Estimated by a model fitted to DFT

tetragonal trinickel phosphide (110) on delafossite PtCoO<sub>2</sub>(0001)
functional: estimated r²SCAN+rVV10
work of separation per unit area: 4.4 J m-2

R-3m B13C2(01-15) on Fm-3m Ir(100)
functional: estimated r²SCAN+rVV10
work of separation per unit area: 4.89 J m-2

NiAl(110) on Y2Si2O7(110) (thortveitite structure)
functional: estimated r²SCAN+rVV10
remark: this method failed a lab check: a work of adhesion's change between two substrates
interface separation energy: 0.98 J m-2

tetragonal titanium trialuminide (001) on cubic indium arsenide (100)
functional: estimated r²SCAN+rVV10
remark: this method failed a lab check: work of separation
work of separation per unit area: 2.48 J m-2

B2 VTc(110) on orthorhombic BaCu<sub>2</sub>Se<sub>2</sub>(100)
functional: estimated r²SCAN+rVV10
remark: this method failed a lab check: work of separation
work of separation per unit area: 2.74 J m-2

cubic rhodium silicide (111) on trigonal silicon ditelluride (10-10)
functional: estimated r²SCAN+rVV10
work of separation per unit area: 2.36 J m-2

tetragonal VNi<sub>3</sub>(101) on α-Pt<sub>2</sub>Si(100)
functional: estimated r²SCAN+rVV10
work of separation per unit area: 4.51 J m-2

cubic YPd<sub>3</sub>(111) on marcasite-type copper diselenide (010)
functional: estimated r²SCAN+rVV10
work of separation per unit area: 2.01 J m-2

tantalum nitride (10-11) [P-62m] on β′-NbRu(101)
functional: estimated r²SCAN+rVV10
work of separation per unit area: 4.03 J m-2

δ-NbN(100) on monoclinic tantalum diarsenide (20-1)
functional: estimated r²SCAN+rVV10
work of separation per unit area: 1.57 J m-2

Pm-3m YPd3(111) on P63/mmc BaAgSb(0001)
functional: estimated r²SCAN+rVV10
remark: this method failed a lab check: work of separation
work of separation per unit area: 0.85 J m-2

Cmc21 Cs2Se3(010) on P21/c ZnAs2(100)
functional: estimated r²SCAN+rVV10
work of separation per unit area: 0.45 J m-2

1T'-MoTe<sub>2</sub>(001) on rock-salt lanthanum bismuthide (100)
functional: estimated r²SCAN+rVV10
work of separation per unit area: 0.53 J m-2

cubic LaNi<sub>2</sub>(111) on hexagonal vanadium aluminum carbide (0001)
functional: estimated r²SCAN+rVV10
work of separation per unit area: 3.09 J m-2

orthorhombic disilicon dinitride oxide (110) on rhombohedral boron(01-12)
functional: estimated r²SCAN+rVV10
work of separation per unit area: 3.56 J m-2

F-43m NiMnSb(110) on Pa-3 MgTe2(110)
functional: estimated r²SCAN+rVV10
remark: this method failed a lab check: work of separation
work of separation per unit area: 1.55 J m-2

Pnma CoB(001) on I-42d CuInSe2(103)
functional: estimated r²SCAN+rVV10
remark: this method failed a lab check: work of separation
work of separation per unit area: 2.08 J m-2

titanium disilicide (010) [Cmcm] on cubic silicon(100)
functional: estimated r²SCAN+rVV10
remark: this method failed a lab check: work of separation
work of separation per unit area: 2.33 J m-2

orthorhombic platinum silicide (011) on tetragonal silver gallium sulfide (103)
functional: estimated r²SCAN+rVV10
remark: this method failed a lab check: work of separation
work of separation per unit area: 1.42 J m-2

P63/mmc Zr2InN(10-10) on P213 PtAl(110)
functional: estimated r²SCAN+rVV10
work of separation per unit area: 2.49 J m-2

tetragonal molybdenum dioxide (001) on hexagonal vanadium aluminum carbide (0001)
functional: estimated r²SCAN+rVV10
work of separation per unit area: 3.78 J m-2

monoclinic aluminum niobate (001) on rhombohedral strontium nitride iodide (0001)
functional: estimated r²SCAN+rVV10
work of separation per unit area: 0.18 J m-2

α-MoB(001) on tetragonal tin dioxide (100)
functional: estimated r²SCAN+rVV10
remark: this method failed a lab check: work of separation
work of separation per unit area: 2.51 J m-2

fcc palladium(110) on cubic yttrium nitride (100)
functional: estimated r²SCAN+rVV10
remark: this method failed a lab check: work of separation
work of separation per unit area: 2.24 J m-2